# ML estimates for possibly hypothetical materials (not calculations)

[ML-r²SCAN+rVV10] TiAl(101) on a BaO-terminated BaTiO₃(001) substrate: spacing = 2.4 Å
[ML-r²SCAN+rVV10] Pb(001) on VB(101) (CrB structure): spacing = 1.9 Å
[ML-r²SCAN+rVV10] Pb(111) on MgTiO3(10−14) (ilmenite structure): spacing = 2.4 Å
[ML-r²SCAN+rVV10] NiAl(110) on TiSi2(001) (C49 structure): spacing = 1.9 Å
[ML-r²SCAN+rVV10] Re(0001) on MoB(112) (α-MoB structure): spacing = 1.7 Å
[ML-r²SCAN+rVV10] Ca(111) on Co-ended CoSi(111) (FeSi structure): spacing = 1.6 Å
[ML-r²SCAN+rVV10] Ir(111) on CaO(110) (rock salt structure): spacing = 2.3 Å
[ML-r²SCAN+rVV10] Ru(0001) on a HfSi₂(111) substrate: spacing = 1.7 Å